Machine-learning estimates, not calculations

When substitutional N on the C sublattice paired with a K_i interstitial in 4H-SiC (P63mc) is calculated with surrogate HSE06, the neutral-state association energy is 0.43 eV.
When Ag on Hf's site next to La on Hf's site in m-HfO2 is calculated with surrogate HSE06, the energy gain upon Ag_Hf(-3) + La_Hf(-1) → Ag_Hf–La_Hf(-4) is -0.28 eV.
When a Ge_Ga substitution paired with an extra, interstitial Na atom in wurtzite GaN is calculated with surrogate HSE06, the binding energy of the 0 complex is -0.36 eV.
We ran ML-HSE06 on As on N's site next to F on N's site in cubic BN and found that its E_B (neutral) is 1 eV.
When Ta on Sn's site next to interstitial Be in α-SnO (P4/nmm) is calculated with ML-predicted HSE06, the Fermi-level-dependent binding energy at the valence band's top is -0.38 eV.
When F substituting for O paired with an extra, interstitial O atom in monoclinic ZrO2 (P21/c) is calculated with ML-predicted HSE06, the binding energy (positive if they attract) (F_O(+1) + O_i(0) → F_O–O_i(+1)) is 0.06 eV.
When a complex of one K atom in an interstitial position and Hf on the Al sublattice at nearest-neighbour separation in θ-Al2O3 is calculated with ML-HSE06, the E_B (neutral) is 1.89 eV.
We ran ML-HSE06 on Mo on La's site next to interstitial H in rhombohedral LaAlO3 and found that its binding energy (positive if they attract) (Mo_La(0) + H_i(-1) → Mo_La–H_i(-1)) is 1.33 eV.
When Br on the O sublattice with Mg substituting for Sn as its nearest neighbour in rutile SnO2 is calculated with ML-estimated HSE06, the pair binding energy at total charge +1 is 2.13 eV.
When interstitial Cl next to interstitial H in silicon is calculated with estimated HSE06, the complex binding energy with E_F at mid-gap is 1.27 eV.
We ran ML-predicted HSE06 on Li substituting for In and the Al_In substitutional defect side by side in InGaZnO4 (P2/m) (an ordered alloy) and found that its binding energy (positive if they attract) (Fermi level at the valence band's top) is 0.33 eV.
We ran ML-predicted HSE06 on Sb at a site normally held by Ge in the first coordination shell of Al substituting for Ge in quartz-type GeO2 and found that its binding energy (positive if they attract) (between neutral defects) is 4.07 eV.